* MgCu2GeTe4 in I-4: ML-r²SCAN+rVV10 CBM effective mass 0.31 mₑ
* TaTiMnO6 in P42nm: ML-r²SCAN+U CBM effective mass 6.2 mₑ
* Sn3Cs8TeS12 in P-43n: ML-r²SCAN+rVV10 CBM effective mass 2.47 mₑ
* Ni2TeO6 in P-31m: ML-r²SCAN, without spin-orbit coupling, over all directions CBM effective mass 1.83 mₑ
* InCsSiO4 in Imm2: ML-r2SCAN meta-GGA CBM effective mass 0.49 mₑ
* HfRb2O2F2 in P21: ML-r2SCAN meta-GGA CBM effective mass 0.54 mₑ
* Fe2CdY4TeO13 in P21: ML-r²SCAN+U CBM effective mass 14.2 mₑ
* Hg3SrO4 in Cmmm: ML-HSE06 with spin-orbit coupling where it matters, over all directions CBM effective mass 0.44 mₑ
* Cs4PoTeBr12 in P2/c: ML-r²SCAN+rVV10 CBM effective mass 0.94 mₑ
* C22H18Br4O6 in P-1: ML-r²SCAN+rVV10 CBM effective mass 6.4 mₑ
* HfCu2O4 in P2/c: ML-r2SCAN meta-GGA CBM effective mass 4.5 mₑ
* RbLi6Y2O6F in Pnma: ML-r2SCAN meta-GGA CBM effective mass 0.83 mₑ
* CdCoCl4 in P-1: ML-r²SCAN+U+rVV10 CBM effective mass 20.9 mₑ
* ScLiSrTeS2 in Cmcm: ML-r2SCAN meta-GGA CBM effective mass 0.83 mₑ
* NbCoF6 in I4/m: ML-r²SCAN+U CBM effective mass 21.2 mₑ
* YAsO3 in Pna21: ML-r²SCAN+rVV10 CBM effective mass 1.77 mₑ
* InAg2F5 in Cmcm: ML-r2SCAN meta-GGA CBM effective mass 0.50 mₑ
* Cr3Na3SiSe8 in R-3m: ML-r2SCAN meta-GGA CBM effective mass 0.56 mₑ
* CrNaRb2O4 in P21: ML-r²SCAN+U CBM effective mass 16.0 mₑ
* CsRbAl2As2O7 in P-1: ML-r2SCAN meta-GGA CBM effective mass 1.64 mₑ
* LiAlCl4O12 in P-1: ML-r²SCAN+rVV10 CBM effective mass 3.8 mₑ
* ThK2Ge2O6 in C2/m: ML-HSE06 hybrid DFT CBM effective mass 0.97 mₑ
* Fe15Ga3Sc2O30 in Pna21: ML-r²SCAN+U CBM effective mass 6.6 mₑ
* SmO2H2Cl in Pnma: ML-r2SCAN meta-GGA CBM effective mass 1.04 mₑ